Surrogate-model predictions

Ag5SbS4(110) with a Hf3AlN(001) overlayer
functional: estimated r2SCAN+rVV10
remark: this method failed a lab check: work of separation
work of separation: 2.5 J/m^2